Please note that all values here are machine-learned estimates of the indicated method's results, not actual calculations or measurements. Some random noise has been added.

ML-hybrid DFT (HSE06) puts the binding energy (neutral defects, isolated defects minus complex) for Na on a lattice site neighboring an interstitial Co atom (Na_Si–Co_i) in silicon (Si) at 2.29 eV.
ML-hybrid DFT (HSE06) | the Sn-Ca pair (Sn_Ge–Ca_Ge) in diamond-cubic germanium (Fd-3m) | binding energy of the complex for neutral pair from neutral constituents (positive means attraction) | about 0.5 eV
The entry for the dopant-decorated vacancy B3V in diamond cubic Si (Fd-3m) with tungsten at an interstitial site attached records the ML-hybrid DFT (HSE06) capture energy (drop in energy on adding one neutral interstitial to the neutral cluster) as 3.9 eV.
The value we adopt for the ML-hybrid DFT (HSE06) interstitial trapping energy of the N_i defect added to the vacancy-dopant cluster S4V in Ge (germanium) (remark: all defects neutral) is 1.37 eV.
As for diamond-cubic germanium (#227) containing one tantalum atom in an interstitial position attached to the dopant-decorated vacancy Mg3V, the attachment energy (one extra neutral interstitial joining a neutral cluster, positive if bound) with ML-hybrid DFT (HSE06) comes out at about 3.5 eV.
The ML-hybrid DFT (HSE06) result for the pair binding energy (neutral pair from neutral constituents, positive = bound) of the V(Si)–Nb(Si) complex in diamond cubic silicon (No. 227) is 2.8 eV.
Question: For the Pd_Si-Fᵢ associate in zinc-blende SiGe (an ordered alloy), what is the Eb (positive means attraction) for neutral pair from neutral constituents in ML-hybrid DFT (HSE06)? Answer: 1.13 eV.
Our ML-hybrid DFT (HSE06) estimate of the complex binding energy for neutral defects (> 0 is attractive) for Fe_i–Ni_Si in Si is 1.95 eV.
If ML-hybrid DFT (HSE06) is used for the Ca_Si-Ag_Si complex in zinc-blende Si0.5Ge0.5 (F-43m, ordered alloy), the resulting binding energy (positive if they attract) (between neutral defects) is 0.75 eV.
Question: For interstitial F next to interstitial Na in zinc-blende SiGe (F-43m, an ordered alloy), what is the binding energy (energy cost of separating the pair) for neutral pair from neutral constituents in ML-hybrid DFT (HSE06)? Answer: 1.08 eV.
ML-hybrid DFT (HSE06) puts the E_bind (positive means attraction) for neutral pair from neutral constituents for Cu on Si's site next to Sc on Si's site in diamond cubic Si (Fd-3m) at 2.2 eV.
Using ML-hybrid DFT (HSE06), we find that the pairing energy for neutral defects (positive means attraction) for a F–Nb defect pair (F_Si–Nb_i) in zinc blende SiGe (F-43m, #216, modeled as an ordered alloy) is 2.5 eV.
The entry for sodium in an interstitial position next to scandium in an interstitial position in zinc-blende SiGe (an ordered alloy) records the ML-hybrid DFT (HSE06) pairing energy (neutral pair from neutral constituents, energy released on pairing) as about 0.7 eV.
Evaluating the binding energy (positive if they attract) (between neutral defects) for a La$_\text{Si}$-Ru$_\text{i}$ pair in zinc-blende SiGe (an ordered alloy) with ML-hybrid DFT (HSE06) gives 2.3 eV.
Note that the ML-hybrid DFT (HSE06) pair binding energy (neutral pair from neutral constituents, > 0 is attractive) for S on Si's site next to interstitial Fe in zinc-blende SiGe (F-43m, an ordered alloy) is 1.01 eV.
Checked the ML-hybrid DFT (HSE06) binding energy (energy released on pairing) for neutral defects for Hf on Si's site next to interstitial Pt in zinc-blende SiGe (F-43m, an ordered alloy) and got about 1.85 eV.
